These calculated values have been blurred a little, so none is exact.

The entry for the AlN(000-1)–Nb3Sn interface (remark: this method failed its lab check) records the approximate r2SCAN with HSE06 band edges hole injection barrier as 3.52 eV.
Going by approximate r2SCAN+rVV10 with HSE06 band edges, the hole injection barrier for monolayer TiS3 on Mo(110) (remark: the sheet didn't stay whole; this method failed a lab check: a barrier's change between two contacts, against spectra) should be 1.22 eV.
The approximate r2SCAN+rVV10 with HSE06 band edges hole injection barrier for P6/mmm YB2(10-11) on P4/mmm K2PdCl4(001) (remark: this method failed a lab check: a barrier's change between two metals on one substrate) is about 3.33 eV.
Going by approximate r2SCAN+rVV10 with HSE06 band edges, the hole injection barrier for ML BiOI in contact with VS2 (remark: this method failed a lab check: a barrier's change between two contacts, against spectra) should be 1.69 eV.
For a system consisting of Fd-3m LaRh2(110) on F-43m CdSe(110) (remark: this method failed a lab check: a barrier's change between two metals on one substrate), the approximate r2SCAN+rVV10 with HSE06 band edges hole injection barrier is 1.3 eV.
The hole injection barrier obtained with approximate r2SCAN+rVV10 with HSE06 band edges for ScPt(110) on top of Zr3GeO8(101) (remark: this method failed a lab check: a barrier's change between two metals on one substrate) is 4.21 eV.
Going by approximate r2SCAN with HSE06 band edges, the hole injection barrier for LaC2 on CdS(0001) (remark: this method failed its lab check) should be about 3.23 eV.
